Machine-learning estimates, not calculations

Q: What does estimated r2SCAN+rVV10 give for the HfB₂ (101̄1)/NbSi₂ (0001) interface?
A: The separation work is 3.64 J m-2.

Q: What does estimated r2SCAN+rVV10 give for I4/mmm VNi3(001) on I41/a SrMoO4(001) (remark: this method failed a lab check: work of separation)?
A: The separation work is 1.84 J m-2.